At the ML-r2SCAN with HSE06 band edges level, a native O interstitial (Oᵢ) in BaZrRu₂O₈ in #12 (at the allowed chemical potentials that minimize its formation energy) (remark: further charges may be stable) shows a formation energy ΔEf with the Fermi level at the center of the bandgap of 1.64 eV.

According to ML-r2SCAN+rVV10 with HSE06 band edges, LaOCl(001) on LaAgO₂(01-12) (R-3m) has a valence band step from LaAgO₂ to LaOCl of -1.84 eV.

According to ML-r2SCAN+rVV10, Bi₂Mg₂Sr in #12 has a predicted E_gap of 0.51 eV.

At the ML-HSE06 hybrid DFT level, the (001) surface plane of C₉H₁₅NO in #4 (from the bulk band edges) shows an ionization energy of 5.82 eV.

At the ML-r2SCAN meta-GGA level, Ag₂Rh₃La₅ in #76 shows a plasma energy of 1.96 eV.

At the ML-r2SCAN+rVV10 level, Pd₂La₃ in #186 shows a shear modulus of elasticity of 11.7 GPa.

According to ML-r2SCAN meta-GGA, the (110) surface plane of Fe₈Si₂Ge in #12 has an electron work function of 4.44 eV.

At the ML-r2SCAN meta-GGA level, the (101) surface of Rh2CrGe in I4/mmm shows a hydrogen adsorption energy calculated with the r²SCAN functional of -0.63 eV.

According to ML-r2SCAN+rVV10 with HSE06 band edges, Cu₂CdSnS₄(103) on ScTaO₄(110), coincidence cell 2 has a valence band step from ScTaO₄ to Cu₂CdSnS₄ of 2.98 eV.

At the ML-r2SCAN+rVV10 level, the (100) surface plane of PtFCl in #2 shows an ionization energy of 6.49 eV.

At the ML-DD-RSH-CAM level, interstitial Si in Sr2SiO4 in Pnma (remark: further charges may be stable) shows a trap level Et − Ev (1+/0) of 6.14 eV.

According to ML-DFT (PBEsol), CrCo₇Ge₂Rh in #140 has a predicted E_gap of 0.00 eV.